Calculated results with some random noise added

compound & symmetry & system & theory & remark & result \\
\hline
monoclinic HfO2 & P21/c & S on O's site next to Sr on Hf's site & approximate HSE06 & S_O–Sr_Hf(+4) may not be converged; the host may rearrange around Sr_Hf(0) & binding energy of the complex formed via S_O(+4) + Sr_Hf(0) → S_O–Sr_Hf(+4) 4.07 eV \\
4H-silicon carbide & P6$_{3}$mc, hexagonal & substitutional vanadium impurity at the silicon site neighboring interstitial hydrogen & approximate DFT-HSE06 & - & (2+/1+) CTL above the VBM 0.72 eV \\